H5HgPd12Sb2 (space group Immm) / ML-r²SCAN / E_coh (SOC): 3.57 eV atom⁻¹